# Machine-learning estimates for real and hypothetical materials (not first-principles results)

| Compound | Theory | Result |
|---|---|---|
| CoF2 (100)/Y2MoO6 (010) interface | ML-r2SCAN+rVV10 with HSE06 band edges | barrier height for electrons going from Y2MoO6 to CoF2 1.95 eV |
| MgIn2S4 (100)/AgYTe2 (001) interface | ML-r2SCAN+rVV10 with HSE06 band edges | barrier height for electrons going from AgYTe2 to MgIn2S4 -0.57 eV |
| SnO2 (100)/SiC (110) (F-43m) interface | ML-r2SCAN+rVV10 with HSE06 band edges | barrier height for electrons going from SiC to SnO2 -1.30 eV |
| R-3c IrF3(01-12) on Pnma SrZnO2(001) | ML-r2SCAN+rVV10 with HSE06 band edges | barrier height for electrons going from SrZnO2 to IrF3 0.37 eV |
| PtF4 (110)/SrSe (100) interface | ML-r2SCAN+rVV10 with HSE06 band edges | barrier height for electrons going from SrSe to PtF4 -1.16 eV |
| R-3 ZnPdF6(12-32) on P4/nmm AcOBr(001) | ML-r2SCAN+rVV10 with HSE06 band edges | barrier height for electrons going from AcOBr to ZnPdF6 -4.03 eV |
| SiO2 (101) (I-42d)/SrH2 (011) interface | ML-r2SCAN+rVV10 with HSE06 band edges | barrier height for electrons going from SrH2 to SiO2 0.46 eV |
| Ba2CaWO6 (101)/InPS4 (100) interface | ML-r2SCAN+rVV10 with HSE06 band edges | barrier height for electrons going from InPS4 to Ba2CaWO6 2.16 eV |
| Pnma SrTa2O6(001) on F-43m ZnSe(110) | ML-r2SCAN+rVV10 with HSE06 band edges | barrier height for electrons going from ZnSe to SrTa2O6 -0.28 eV |
| Ge4As2Te7 (0001)/FeSi (110) interface | ML-r2SCAN+rVV10 with HSE06 band edges | barrier height for electrons going from FeSi to Ge4As2Te7 -0.63 eV |
| rhombohedral LaAlO3 (01-12)/InP (100) interface, lattice match 2 | ML-r2SCAN+rVV10 with HSE06 band edges | barrier height for electrons going from InP to LaAlO3 1.96 eV |
| ZrSe2 (0001)/CdTe (111)A interface, lattice match 2 | ML-r2SCAN+rVV10 with HSE06 band edges | barrier height for electrons going from CdTe to ZrSe2 -1.03 eV |